Surrogate-model predictions

interface between TiAl(101) and N-terminated ε-TaN-type TaN(11−21)
functional: ML-r²SCAN+rVV10
remark: this method has passed no lab check, and failed one on pairs that react
work of separation: 3.46 J/m2